ML-DFT-r2SCAN gives Cd3CoO6Y (Pbcn) a conduction-band effective mass of 0.5 m0.
ML-DFT-r2SCAN gives AgCuZn14 (Amm2) a bulk modulus K of 98 GPa.
ML-DFT-PBEsol predicts that a neutral oxygen vacancy in Bi3La12NbO28 (C2/m) (O-rich conditions) has an E_form of 1.3 eV.
ML-DFT-r2SCAN gives Bi3O6Y (P2/c) a bulk modulus K of 59 GPa.
ML-DFT-r2SCAN predicts that La3O (R-3c) has a ΔH_f of -1.5 eV/atom.
ML-r2SCAN+rVV10 predicts that bilayer CoPS3 (remark: this method failed a lab check) has an interlayer separation energy of 0.29 J/m².
ML-r2SCAN+rVV10 predicts that the Os (0001)–single-layer GaS interface has a work of separation without relaxation of 1.0 J/m².
an ML model of a dielectric-dependent hybrid with spin–orbit coupling predicts that LaAlxSc1−xO3 (x = 0.75)/LaAlO3 (substrate: LaScO3(001)) (remark: this method failed a lab check) has an electron barrier from LaAl0.75Sc0.25O3 into LaAlO3 of -0.5 eV.
ML-HSE06 with spin–orbit coupling predicts that In0.125Ga0.875As0.75P0.25/In0.5Ga0.5As0.625P0.375 on GaAs(001) (remark: this method failed a lab check) has a hole barrier from In0.125Ga0.875As0.75P0.25 into In0.5Ga0.5As0.625P0.375 of 0.0 eV.
ML-DFT-r2SCAN gives Ag3Al21Ca7Ga8Mn4 (P-42m) a predicted bandgap energy of 0.0 eV.
ML-DFT-PBEsol predicts that Be8MnPd9Pt (I4mm) has a bulk modulus K of 191 GPa.
an ML model of the study of adsorption in HSE06+D4 (starting from r2SCAN's structures) gives the LaMg6 (001) surface (I4/mmm) a HSE06-D4 E_ad of O of -2.5 eV.
ML-r2SCAN+rVV10 predicts that Ra9SSe15Sn2Sr3 (P-1) has a hole effective mass of 2.9 m0.
ML-r2SCAN+rVV10 predicts that the (010) surface of Y9V2Sn2S10 (P21) has a surface formation energy of 0.9 J/m².
ML-DFT-r2SCAN predicts that a-In0.52Sb0.19S0.29 (remark: a learned potential made the glass) has a DC dielectric constant of 30.
ML-r2SCAN+U predicts that AlCrLa2O6 (R-3) has a G-modulus of 102 GPa.
ML-r2SCAN with HSE06 band edges gives nitrogen at the arsenic position in arsenic pentoxide (P41212) (remark: further charges may be stable) an ε(1-/0) − E_v of 2.8 eV.
ML-HSE06 with spin–orbit coupling predicts that AlxGa1−xAs (x = 0.75)/AlP (substrate: Si(001)) (remark: this method failed a lab check) has an electron barrier from Al0.75Ga0.25As into AlP of -0.3 eV.
ML-HSE06 with spin–orbit coupling gives In0.5Al0.1875Ga0.3125P/In0.3125Ga0.6875P on GaAs(110) (remark: this method failed a lab check) an electron barrier from In0.5Al0.1875Ga0.3125P into In0.3125Ga0.6875P of -0.1 eV.
ML-DFT-HSE06 gives the C6H6AgClN4O4 (100) surface (P-1) (from the bulk band edges) an ionization energy of 6.5 eV.
ML-DFT-r2SCAN predicts that Cu5Ge2In2Pd5 (P4/mmm) has an electron-phonon resistivity at 300 K of 13 micro-ohm cm.
ML-r2SCAN+rVV10 gives AgCu4Ga8Li3S16 (P1) a conduction-band effective mass of 0.25 m0.
ML-r2SCAN+rVV10 gives monolayer WSSe (S side down) on Cu3Au(111) a work of separation without relaxation of 0.7 J/m².
ML-r2SCAN+rVV10 predicts that Ti4H10C8N8O11 (P1) has a conduction-band effective mass of 12 m0.